Crystal	Space group	Method	Remark	Result
Pm-3m TbMg(100)/Immm LiC(011), lattice match 4	-	ML-r2SCAN+rVV10 with HSE06 band edges	this method failed a lab check; 4f levels left out	electron barrier 0.35 eV
ordered Ge<sub>3</sub>Sb<sub>0.5</sub>As<sub>3.5</sub>	No. 148	ML-DFT-r2SCAN	-	bulk modulus 28.9 GPa